Estimates, from a fitted model

For each compound: ML-estimated volume per atom [Å³]; ML-estimated Debye temperature [kelvin]; ML-estimated enthalpy of formation ΔH_f [eV/atom]
LiGdP<sub>2</sub>H<sub>2</sub>CO<sub>7</sub> | 11.19 420 -2.3
ZnLa<sub>2</sub>Y<sub>2</sub>O<sub>7</sub> | 14.19 423 -3.5
Al<sub>4</sub>Si<sub>3</sub>B<sub>2</sub>O<sub>15</sub> | 10.93 796 -3.2
Y<sub>2</sub>Co<sub>3</sub>Sn<sub>2</sub>S<sub>2</sub>O<sub>5</sub> | 15.40 312 -1.9
AgTa<sub>2</sub>Au | 17.32 240 -0.01
TaCoO₄ | 10.87 496 -2.3
KWCl<sub>6</sub> | 27.1 150 -1.3
CeSi2H10Cl3O3 | 14.04 271 -1.1
GaBr<sub>0.06</sub>Cl<sub>0.94</sub>O | 18.79 269 -1.9
YMn₄Ca₃O₁₂ | 10.58 638 -2.7
Ga<sub>2</sub>Fe<sub>4</sub>Te<sub>4</sub>Se<sub>5</sub> | 23.9 203 -0.42
Ce<sub>5</sub>GaSn<sub>3</sub> | 29.8 206 -0.78
Li<sub>2</sub>La<sub>2</sub>Ti<sub>3</sub>O<sub>10</sub> | 11.71 534 -3.3
KBaGaTe3 | 37.3 145 -1.2
InAs<sub>0.01</sub>P<sub>0.99</sub> | 25.3 302 -0.36
Pr<sub>2</sub>SiSO<sub>4</sub> | 15.30 388 -3.3
Tm<sub>3</sub>Ni<sub>7</sub>Sn<sub>4</sub> | 16.37 310 -0.56
Zr<sub>0.93</sub>Ti<sub>0.07</sub>O<sub>2</sub> | 11.40 586 -3.7
Co<sub>2</sub>ScPb | 15.52 312 -0.30
P<sub>0.99</sub>Sb<sub>0.01</sub>ClNF | 19.15 194 -1.3
CsMn<sub>4</sub>Ga<sub>4</sub>B<sub>12</sub>S<sub>28</sub> | 20.3 296 -0.75
SrLi<sub>2</sub>GeO<sub>4</sub> | 11.79 492 -2.5
Ca<sub>3</sub>P<sub>2</sub>Na<sub>2</sub>O<sub>9</sub> | 12.53 526 -3.0
orthorhombic Ca<sub>3</sub>F<sub>2</sub>Pb (#63) | 22.5 290 -2.4
Sr<sub>0.5</sub>Ba<sub>1.5</sub>CN<sub>2</sub>F<sub>2</sub> | 17.46 255 -2.3
MnSb0.8Bi0.2S2Br | 23.7 208 -0.71
LiCdP3C3S3 | 20.9 205 -0.04
InPH<sub>8</sub>Br<sub>3</sub>O<sub>5</sub> | 14.21 211 -1.1
orthorhombic LaMgIr (#62) | 22.4 206 -0.58
Mo<sub>3</sub>H<sub>16</sub>C<sub>3</sub>Br<sub>2</sub>O<sub>12</sub> | 10.70 284 -1.0
RbH<sub>5</sub>C<sub>7</sub>SO<sub>5</sub> | 11.80 247 -0.55
Nd0.46Sr0.54Fe0.75Ni0.25O3 | 11.75 448 -2.5